Learned estimates of DFT results for real and hypothetical materials (not calculations)

Calculations on a-Si₁₁Ge₄Se₆₈Te₁₇ with ML-r2SCAN with HSE06's shift (remark: a learned potential made the glass; this method failed a lab check) yield a predicted Tauc gap of 1.23 eV.

Calculations on the (011) surface of BSbO2(O2) (Cm) with ML-BEEF-vdW, on RPBE's structures yield an adsorption energy of O by BEEF-vdW of 3.10 eV.

Calculations on a neutral vacancy on the Ni sublattice (V_{Ni}) in NiY₂Te (Cmcm) (Ni-rich) with ML-r2SCAN+rVV10 yield a formation energy of 1.00 eV.

With ML-r2SCAN+rVV10 with HSE06 band edges, we obtain for a hexagonal Cr₂AlC(0001) contact on cubic BeSe(110) (remark: this method failed a lab check) an electron barrier of 1.09 eV.